# Machine-learning estimates for known or invented materials

[ML-r2SCAN] YPtCuAl2 intermetallic (space group I4mm), (110) surface plane: work function Φ = 3.9 eV
[ML-r2SCAN] ScSnTe4 (scandium tin telluride) (space group Cmc21), (010) surface plane: work function Φ = 5.2 eV
[ML-r2SCAN] ThSc2Co11Ni2Pd4 (space group P-3m1), (01-13) surface: work function Φ = 4.2 eV
[ML-r²SCAN+rVV10] Ca4Zn intermetallic (space group Immm), (110) surface plane: work function Φ = 2.9 eV